Machine-learning estimates, not calculations

{"compound": "monoclinic ZnSiO3(100) grown on tetragonal RbAlF4(100)", "method": "ML-r2SCAN+rVV10", "work of separation [J/m²]": 0.75}
{"compound": "rhombohedral RbHoSe2(10-14) grown on ε-ZnO2H2(010)", "method": "ML-r2SCAN+rVV10", "work of separation [J/m²]": 0.9}
{"compound": "orthorhombic Ag2BaSnS4(100) grown on tetragonal BaS3(101)", "method": "ML-r2SCAN+rVV10", "work of separation [J/m²]": 0.64}
{"compound": "body-centered cubic Mo(110) grown on cubic ZrC(100)", "method": "ML-r2SCAN+rVV10", "work of separation [J/m²]": 3.51}